tetragonal MgF$_{2}$(110)/kesterite-type Cu$_{2}$ZnSnS$_{4}$(001) heterostructure, lattice match 2 by ML-r2SCAN+rVV10 with HSE06 band edges → VBO (MgF$_{2}$ − Cu$_{2}$ZnSnS$_{4}$) -6.08 eV
cubic NaCl(100)/tetragonal CuAlSe$_{2}$(110) heterostructure by ML-r2SCAN+rVV10 with HSE06 band edges → VBO (NaCl − CuAlSe$_{2}$) -3.33 eV